{"compound": "RuAl (110) on an α-cristobalite-structured SiO2 (111) substrate", "method": "ML-r2SCAN+rVV10", "remark": "this method failed a lab check", "adhesion work (no more than twice the surface energy of the metal) [J m⁻²]": 0.85}
{"compound": "La(111) on WSi2(001) (molybdenum disilicide structure)", "method": "ML-r2SCAN+rVV10", "remark": "this method failed a lab check", "adhesion work (no more than twice the surface energy of the metal) [J m⁻²]": 1.68}
{"compound": "Cd (0001) on a MoSi2 (101) substrate", "method": "ML-r2SCAN+rVV10", "remark": "this method failed a lab check", "adhesion work (no more than twice the surface energy of the metal) [J m⁻²]": 0.91}
{"compound": "Zn (0001) on a BaWO4 (001) substrate", "method": "ML-r2SCAN+rVV10", "remark": "this method failed a lab check", "adhesion work (no more than twice the surface energy of the metal) [J m⁻²]": 0.389}
{"compound": "Ir (001) on a TeO2 (100) substrate", "method": "ML-r2SCAN+rVV10", "remark": "this method failed a lab check", "adhesion work (no more than twice the surface energy of the metal) [J m⁻²]": 1.29}
{"compound": "Au(001) on AlPO4(10−12) (berlinite structure)", "method": "ML-r2SCAN+rVV10", "remark": "this method failed a lab check", "adhesion work (no more than twice the surface energy of the metal) [J m⁻²]": 0.418}
{"compound": "TiN (001) on a V-terminated VB2 (0001) substrate", "method": "ML-r2SCAN+rVV10", "remark": "this method failed a lab check", "adhesion work (no more than twice the surface energy of the metal) [J m⁻²]": 3.18}
{"compound": "Sn (100) on a ZrO2-terminated BaZrO3 (001) substrate", "method": "ML-r2SCAN+rVV10", "remark": "this method failed a lab check", "adhesion work (no more than twice the surface energy of the metal) [J m⁻²]": 0.69}
{"compound": "Na(110) on ReB2(11−20) (rhenium diboride structure)", "method": "ML-r2SCAN+rVV10", "remark": "this method failed a lab check", "adhesion work (no more than twice the surface energy of the metal) [J m⁻²]": 0.54}
{"compound": "Os (0001) on an AlF3 (01−12) substrate", "method": "ML-r2SCAN+rVV10", "remark": "this method failed a lab check", "adhesion work (no more than twice the surface energy of the metal) [J m⁻²]": 0.469}
{"compound": "AgMg (110) on a NiSi2 (110) substrate", "method": "ML-r2SCAN+rVV10", "remark": "this method failed a lab check", "adhesion work (no more than twice the surface energy of the metal) [J m⁻²]": 2.03}
{"compound": "Ce (111) on a La2SiO5 (−101) substrate", "method": "ML-r2SCAN+rVV10", "remark": "this method failed a lab check", "adhesion work (no more than twice the surface energy of the metal) [J m⁻²]": 1.34}
{"compound": "Ta (110) on a MgGa2O4 (001) substrate", "method": "ML-r2SCAN+rVV10", "remark": "this method failed a lab check", "adhesion work (no more than twice the surface energy of the metal) [J m⁻²]": 1.62}
{"compound": "TiN (001) on a MgCO3 (10−14) substrate", "method": "ML-r2SCAN+rVV10", "remark": "this method failed a lab check", "adhesion work (no more than twice the surface energy of the metal) [J m⁻²]": 0.52}
{"compound": "Ru (0001) on a Mo2N (100) substrate", "method": "ML-r2SCAN+rVV10", "remark": "this method failed a lab check", "adhesion work (no more than twice the surface energy of the metal) [J m⁻²]": 4.40}
{"compound": "Os (0001) on a rutile-structured SiO2 (100) substrate", "method": "ML-r2SCAN+rVV10", "remark": "this method failed a lab check", "adhesion work (no more than twice the surface energy of the metal) [J m⁻²]": 0.432}